Mn2C [Fddd] / ML-DFT-r2SCAN / lowest plasma frequency 2.14 eV
BaAl2Si2 [Pnma] / ML-DFT-r2SCAN / lowest plasma frequency 0.71 eV